ScIr<sub>4</sub>Si in F-43m
functional: ML-r²SCAN
ρλ: 17.3 ×10⁻¹⁶ Ω m²

Hf<sub>12</sub>NbTe<sub>4</sub>P<sub>3</sub>C<sub>6</sub> in C2/m
functional: ML-r²SCAN
ρλ: 33.6 ×10⁻¹⁶ Ω m²

Sc<sub>3</sub>Al<sub>2</sub>Sn<sub>2</sub> in Immm
functional: ML-r²SCAN
ρλ: 19.6 ×10⁻¹⁶ Ω m²

YTeS<sub>2</sub> in R-3m
functional: ML-r²SCAN
ρλ: 23.9 ×10⁻¹⁶ Ω m²

Nb2CrS6 in C2/m
functional: ML-r²SCAN+rVV10
ρλ: 44.3 ×10⁻¹⁶ Ω m²

La3RuCu in Pnma
functional: ML-r²SCAN
ρλ: 31.3 ×10⁻¹⁶ Ω m²

NiOs5Sc6 in P312
functional: ML-r²SCAN
ρλ: 11.2 ×10⁻¹⁶ Ω m²

Sc<sub>6</sub>CdGaC<sub>2</sub> in Fm-3m
functional: ML-r²SCAN
ρλ: 30.8 ×10⁻¹⁶ Ω m²

Mn2LuO6 in Cmmm
functional: ML-r²SCAN+U
ρλ: 35.4 ×10⁻¹⁶ Ω m²

La<sub>2</sub>Ru<sub>3</sub>Al in P6<sub>3</sub>/mmc
functional: ML-r²SCAN
ρλ: 16.5 ×10⁻¹⁶ Ω m²

ScTaMn2 in Fm-3m
functional: ML-r²SCAN
ρλ: 9.2 ×10⁻¹⁶ Ω m²

C16H8Cl3Li2N4Br4Te4 in P-1
functional: ML-r²SCAN+rVV10
ρλ: 182 ×10⁻¹⁶ Ω m²

Y<sub>2</sub>RuAl<sub>8</sub> in I-42m
functional: ML-r²SCAN
ρλ: 22.7 ×10⁻¹⁶ Ω m²

TiMnCo<sub>2</sub>Pt<sub>2</sub>Al<sub>2</sub> in P-4m2
functional: ML-r²SCAN
ρλ: 24.8 ×10⁻¹⁶ Ω m²

Pt<sub>2</sub>Pd<sub>2</sub>S<sub>2</sub>GaAs in P-4m2
functional: ML-r²SCAN
ρλ: 37.1 ×10⁻¹⁶ Ω m²

SrOsSi<sub>3</sub> in I4mm
functional: ML-r²SCAN
ρλ: 15.5 ×10⁻¹⁶ Ω m²

SrSi<sub>4</sub>Sb<sub>3</sub>Te in I4/m
functional: ML-r²SCAN
ρλ: 42.0 ×10⁻¹⁶ Ω m²

Hf4Fe2Sc5 in P2/m
functional: ML-r²SCAN
ρλ: 24.9 ×10⁻¹⁶ Ω m²

SrLaGa<sub>3</sub>NiB in Pmm2
functional: ML-r²SCAN
ρλ: 20.1 ×10⁻¹⁶ Ω m²

BiSb<sub>3</sub>MoRh<sub>12</sub> in Cmme
functional: ML-r²SCAN
ρλ: 19.2 ×10⁻¹⁶ Ω m²

ScFePtSn in F-43m
functional: ML-r²SCAN
ρλ: 21.7 ×10⁻¹⁶ Ω m²

ordered Nb<sub>14</sub>Mo<sub>0.5</sub>W<sub>0.5</sub>Au in Cmmm
functional: ML-r²SCAN
ρλ: 8.7 ×10⁻¹⁶ Ω m²

Ba<sub>2</sub>Pd<sub>3</sub>As<sub>2</sub> in C2/m
functional: ML-r²SCAN
ρλ: 27.1 ×10⁻¹⁶ Ω m²

Sc<sub>3</sub>Ru<sub>3</sub>GeAs<sub>2</sub> in P2/m
functional: ML-r²SCAN
ρλ: 22.7 ×10⁻¹⁶ Ω m²

Hf<sub>2</sub>CoPd in C2/m
functional: ML-r²SCAN
ρλ: 21.9 ×10⁻¹⁶ Ω m²

SrPdAl2Ge in I4mm
functional: ML-r²SCAN
ρλ: 17.9 ×10⁻¹⁶ Ω m²

TiAgZn4 in P6/mmm
functional: ML-r²SCAN
ρλ: 13.7 ×10⁻¹⁶ Ω m²

HfSbAs in P4/nmm
functional: ML-r²SCAN
ρλ: 17.2 ×10⁻¹⁶ Ω m²

Ca<sub>4</sub>PtGa<sub>3</sub> in Pmm2
functional: ML-r²SCAN
ρλ: 21.2 ×10⁻¹⁶ Ω m²

Tl<sub>3</sub>InS<sub>2</sub> in C2/m
functional: ML-r²SCAN+rVV10
ρλ: 87 ×10⁻¹⁶ Ω m²

LaNb2Mo2 in Cmcm
functional: ML-r²SCAN
ρλ: 11.4 ×10⁻¹⁶ Ω m²

LaRh2ZnSi in P4/nmm
functional: ML-r²SCAN
ρλ: 17.5 ×10⁻¹⁶ Ω m²